Estimates for ideal, clean interfaces

an orthorhombic YSi(111)/1T-PtTe2(0001) junction was studied in surrogate r2SCAN+rVV10, where its work of separation equals 1.12 J/m².